Output of a DFT surrogate for materials that may not exist (not simulated directly).

In0.25Ga0.75As0.25Sb0.75/AlAs1−xSbx (x = 0.25) heterostructure on a (001) In0.75Al0.25As substrate
functional: ML-HSE06 + SOC
remark: this method failed a lab check
VBO (In0.25Ga0.75As0.25Sb0.75 − AlAs0.75Sb0.25): 0.76 eV

C9H13CuN4S4 in P-1, #2
functional: ML-r2SCAN+rVV10
hole effective mass mh*: 7.8 m_e

Nd2O6TiV in P6/mmm, #191
functional: ML-r²SCAN
remark: 4f levels left out
estimated energy gap: 0.37 eV

LaMnO4 in P-1, #2, at 300 kelvin
functional: ML-r2SCAN+U
isotopically pure lattice thermal conductivity: 2.98 W/(m K)